Estimated by a model fitted to DFT

| Compound | Theory | Work of separation W_sep [J m-2] |
|---|---|---|
| rhombohedral sodium lutetium sulfide (0001) on cubic silver oxide (110) | surrogate r2SCAN+rVV10 | 1.46 |